Machine-learning estimates (not first-principles results).

[ML-HSE06+SOC] GaAlSb (25% Ga)–InAlAs (62.5% In) heterointerface, strained to InP (001): predicted first layer's gap = 1.0 eV
[ML-HSE06+SOC] InGaAs (87.5% In)–AlAsSb (37.5% Sb) heterointerface, strained to GaAs (001): predicted first layer's gap = 0.39 eV
[ML-HSE06+SOC] In0.5Al0.5As/GaSb on InAs(001): predicted first layer's gap = 1.0 eV
[ML-HSE06+SOC] GaAsSb (81.25% Sb)–InPSb (31.25% Sb) heterointerface, strained to GaAs0.625P0.375 (001): predicted first layer's gap = 0.49 eV
[ML-HSE06+SOC] InAlAs (75% In)–AlAsSb (75% Sb) heterointerface, strained to InP (001): predicted first layer's gap = 0.9 eV
[ML-HSE06+SOC] InAs–ZnMgSe (25% Zn) heterointerface, strained to ZnSe (001): predicted first layer's gap = 0.35 eV
[ML-HSE06+SOC] AlGaN (68.75% Al)–ZnO heterointerface, strained to GaN (10−10): predicted first layer's gap = 4.0 eV
[ML-HSE06+SOC] In0.5625Al0.3125Ga0.125As–In0.3125Al0.6875As0.75P0.25 heterointerface, strained to InP (001): predicted first layer's gap = 1.1 eV
[ML-HSE06+SOC] ZnCdSe (37.5% Zn)–AlGaAs (56.25% Al) heterointerface, strained to Al0.5Ga0.5P (110): predicted first layer's gap = 1.3 eV
[ML-HSE06+SOC] AlGaAs (50% Al)–SiSn (3.125% Sn) heterointerface, strained to Ge (001): predicted first layer's gap = 1.8 eV
[ML-HSE06+SOC] AlAs0.1875P0.5Sb0.3125–InAlP (25% In) heterointerface, strained to GaAs (001): predicted first layer's gap = 1.4 eV
[ML-HSE06+SOC] In0.5625Al0.375Ga0.0625As–AlAsSb (50% Sb) heterointerface, strained to InAs (001): predicted first layer's gap = 0.8 eV
[ML-HSE06+SOC] AlGaP (81.25% Al)–InGaP (93.75% In) heterointerface, strained to In0.0625Al0.9375P (001): predicted first layer's gap = 2.2 eV
[ML-HSE06+SOC] In0.1875Al0.3125Ga0.5As–InAlP (18.75% In) heterointerface, strained to GaAs (001): predicted first layer's gap = 1.5 eV
[ML-HSE06+SOC] GaAs0.6875Sb0.3125/In0.25Al0.0625Ga0.6875As on AlAs0.4375Sb0.5625(001): predicted first layer's gap = 0.47 eV
[ML-HSE06+SOC] In0.625Ga0.375As/In0.375Al0.625As on GaSb(110): predicted first layer's gap = 0.21 eV
[ML-HSE06+SOC] Hg0.6875Cd0.0625Mg0.25S0.6875Te0.3125/ZnTe on InAs(001): predicted first layer's gap = 0.6 eV
[ML-HSE06+SOC] InGaP (56.25% In)–InAlP (31.25% In) heterointerface, strained to GaAs (001): predicted first layer's gap = 1.9 eV
[ML-HSE06+SOC] In0.25Ga0.75As0.3125Sb0.6875–AlSb heterointerface, strained to GaSb (110): predicted first layer's gap = 0.27 eV
[ML-HSE06+SOC] AlAs0.25Sb0.75/In0.9375Al0.0625As0.1875P0.8125 on GaSb(110): predicted first layer's gap = 1.5 eV
[ML-HSE06+SOC] GaAsSb (43.75% Sb)–Cd0.6875Mg0.3125S0.1875Se0.8125 heterointerface, strained to InP (001): predicted first layer's gap = 0.7 eV
[ML-HSE06+SOC] GaAsSb (68.75% Sb)–HgCdSe (68.75% Hg) heterointerface, strained to InAs (110): predicted first layer's gap = 0.32 eV
[ML-HSE06+SOC] In0.3125Al0.5625Ga0.125P–InGaAs (37.5% In) heterointerface, strained to GaAs (001): predicted first layer's gap = 2.1 eV
[ML-HSE06+SOC] In0.375Al0.375Ga0.25As0.8125P0.1875/In0.4375Al0.5625As on In0.3125Al0.6875P(001): predicted first layer's gap = 1.6 eV